Within ML-r2SCAN+rVV10, KHoTe2 (R-3m) is found to have a mean electron effective mass of 0.46 electron masses. Sc4Se2S (Cmmm) was studied in ML-r2SCAN+rVV10, where its predicted band gap equals 0.00 eV. BaHgO2 (R-3m) was studied in ML-DD-RSH-CAM with spin-orbit coupling, where its predicted band gap equals 5.50 eV. Cs2Mo4O13 (P63) was studied in ML-r2SCAN+U (remark: without LO-TO splitting), where its highest zone-center phonon frequency equals 989 cm⁻¹. ordered K0.5Rb0.5MgVO4 (R-3c) was studied in ML-DFT-r2SCAN, where its static dielectric constant equals 8.4. a-Ga40Ba11Se49 was studied in ML-DFT-r2SCAN (remark: a learned potential made the glass), where its static dielectric constant equals 13.5. Within ML-DFT-r2SCAN, TiSi2 on O-terminated diamond(110) is found to have an interface energy of -3.20 J/m². The (211) surface of Rh4As3 (I-43d) was studied in ML-DFT-PBEsol, where its surface energy equals 1.13 J/m². a Pt2Si contact to β-Ga2O3(100) was studied in ML-r2SCAN with HSE06 band edges (remark: this method failed a lab check), where its electron barrier equals 0.61 eV. A neutral vacancy on the gallium sublattice in Y2PtCuGa4 (Amm2) (under gallium-rich conditions) was studied in ML-DFT-r2SCAN, where its formation energy equals 2.01 eV. Within ML-r2SCAN+U and HSE06, chromium potassium sulfate (P-3) is found to have a static dielectric constant of 6.18. an YCu2 contact to Ge(001) was studied in ML-r2SCAN with HSE06 band edges (remark: this method failed a lab check), where its electron barrier equals 0.25 eV. Within ML-r2SCAN+rVV10 with HSE06 band edges, SrO(100)/TbN(100) (remark: 4f levels left out) is found to have a valence offset (film less substrate) of -2.25 eV. CaBiF5 (C2/c) was studied in ML-DFT-r2SCAN, where its predicted band gap equals 5.05 eV. Within ML-r2SCAN+rVV10, BaCaSb (I4/mmm) is found to have a formation energy of -1.14 eV per atom. The (102) surface of ZnCoS2 (I-42d) was studied in ML-DFT-r2SCAN, where its ionization potential equals 5.78 eV. Within ML-r2SCAN+rVV10 with HSE06 band edges, Fm-3m VN(100) on Cmcm BaPdS2(110) (remark: this method failed a lab check) is found to have an electron barrier of 0.13 eV. Within ML-r2SCAN with HSE06's shift, amorphous 64.1SiO2·18.6B2O3·9.6P2O5·7.7WO3 (remark: a learned potential made the glass; this method failed a lab check) is found to have a predicted Tauc gap of 5.34 eV. Within ML-r2SCAN with hybrid band edges, the Sr0.6Ta0.4O1.6–InAs interface (remark: a learned potential made the glass; this method failed a lab check) is found to have an electron barrier of 3.30 eV. Within ML-r2SCAN+rVV10 with HSE06 band edges, ZnO(0001)B/MgAl2Se4(0001) is found to have a valence offset (film less substrate) of -0.35 eV. Within ML-DFT-HSE06, Cu3Co4ZrO12 (Immm) is found to have a predicted band gap of 0.40 eV. Within ML-DFT-r2SCAN, YZn on 4H-SiC(000-1) is found to have an interface energy of 1.39 J/m². Within ML-r2SCAN+rVV10 with HSE06 band edges, N on Se's site in Ge4Se9 (Pca21) (remark: further charges may be stable) is found to have a transition level above valence band (0/-1) of 1.03 eV. MgInF3 (C2/m) was studied in ML-r2SCAN+rVV10, where its mean electron effective mass equals 0.60 electron masses.